Surrogate-model predictions

- cubic Au(100) grown on orthorhombic SrHfO3(101): ML-r2SCAN+rVV10 (remark: this method failed a lab check: work of separation) work of separation 1.15 J/m²
- cubic SnF3(100) grown on tetragonal CdSiAs2(101): ML-r2SCAN+rVV10 work of separation 0.47 J/m²
- cubic V3Ge(100) grown on tetragonal NbIr(101): ML-r2SCAN+rVV10 work of separation 4.49 J/m²
- Fm-3m PtIn2(110) on Fm-3m KF(100): ML-r2SCAN+rVV10 (remark: this method failed a lab check: work of separation) work of separation 0.3 J/m²